Surrogate-model predictions

formula; functional; remark; work of separation [J/m²]
IrGe(011) covered by MgAg(100); surrogate r²SCAN+rVV10; -; 2.44
Pd13Te3(100) covered by WN(10-10); surrogate r²SCAN+rVV10; -; 1.77
HfB2(0001) covered by Cr3C2(101); surrogate r²SCAN+rVV10; -; 5.51
Sr(001) on ThO2(110) (fluorite structure); surrogate r²SCAN+rVV10; this method failed a lab check: a work of adhesion's change between two substrates; 0.92